Estimates for ideal, clean interfaces

{"formula": "Mo5Ge3(110) with a PtTe2(0001) overlayer", "xc": "ML-estimated r2SCAN+rVV10", "work of separation per unit area [J/m²]": 1.75}